Surrogate-model predictions

Within ML-estimated HSE06, the Mn-on-Al substitution in the first coordination shell of Li at a site normally held by Al in wurtzite AlN is found to have a neutral binding energy of 1.6 eV.
Within ML-estimated HSE06, As occupying one La site and N occupying one O site side by side in hexagonal La2O3 is found to have a stabilization energy of the pair in As_La(+2) + N_O(-1) → As_La–N_O(+1) of 1.44 eV.